Estimates, from a fitted model

# ML-estimated bandgap [eV]; ML-estimated volume per atom V₀ [Å³]; ML-estimated thermal conductivity [W/(m K)]
Cd4Sb2Br3: 1.87, 30.3, 0.74
YbMnH3: 1.06, 10.07, 4.3
CuGa0.14In0.86Te2: 1.03, 29.1, 3.3
Nd0.6Ce0.4ErS3: 1.47, 23.0, 1.1
Cu3NbS2.72Se1.28: 2.33, 20.9, 2.9
La2As2Pb3S11: 1.97, 24.7, 0.70
Sr0.92Ba0.08Cl2: 7.43, 28.5, 1.5
H2.9Se0.2O0.8: 6.04, 9.39, 1.8